Task: estimate the ML-r²SCAN+rVV10 result for the interface between Ru(0001) and BeAl2O4(100) (remark: this method failed a lab check).
Answer: contact angle 119 degrees

Q: What does ML-r²SCAN+rVV10 give for Au2Bi2Sn2AlSr3 in P-1?
A: The least unscreened plasma energy over polarisations is 1.73 eV.

Q: What does ML-r2SCAN give for intermetallic V2MoCr3 in Cmmm?
A: The hydrostatic bulk modulus is 159 GPa.

Task: estimate the ML-r²SCAN with HSE06 band edges result for a Cl_O center in magnesium titanate in R3c (at the allowed chemical potentials that minimize its formation energy) (remark: further charges may be stable).
Answer: formation energy with Fermi level at valence band top (charge -1) 7.87 eV